Estimates, from a fitted model

ML-estimated characteristic Debye temperature [K]:
NbHoTiVH, 309
Rb2TbNdSi4O12, 414
Sm3Si13Ru4, 463
BaNb2Ge2, 277
EuSi3, 384
Nb0.9Ta0.1, 260
Pt0.64Sb0.36, 196
Zn2As, 257
orthorhombic LaNiIn2 (Cmcm, orthorhombic), 226
ScFeSi, 472
HfNb0.99As0.01Ti, 188
Zr5Sn1.5P1.5, 305
Cr2.8Fe0.2Al, 580
Er4ZnNi2Ge4, 321
NdMnSn3, 216
Gd2Mn2O7, 526